# A fitted model's guesses for real and hypothetical materials

formula	space group	functional	plasma frequency [eV]
tetragonal Ti2Sn2Zn	P4/m, tetragonal	ML-r2SCAN meta-GGA	2.52
CaPd2Au3	Cmmm	ML-r2SCAN meta-GGA	4.96
rhombohedral Co3Pt4	R-3m, rhombohedral	ML-r2SCAN meta-GGA	6.47
Pt3AlSi5	Imm2	ML-r2SCAN meta-GGA	4.97
tetragonal Ba2AgSn7	P-4m2, tetragonal	ML-r2SCAN meta-GGA	4.46
orthorhombic CaCu6Zn6	Immm, orthorhombic	ML-r2SCAN meta-GGA	5.81
hexagonal Ge3PtAu5Se7	P-6m2, hexagonal	ML-r2SCAN meta-GGA	2.39
orthorhombic CoPdAg	Cmcm, orthorhombic	ML-r2SCAN meta-GGA	5.65
orthorhombic CaAg2Al	Pnma, orthorhombic	ML-r2SCAN meta-GGA	3.19
monoclinic Zr2CoNi6	C2/m, monoclinic	ML-r2SCAN meta-GGA	2.89
Sc2RuZn	Pmma	ML-r2SCAN meta-GGA	4.23
Ag3Sb2V2	C2/m	ML-r2SCAN meta-GGA	2.12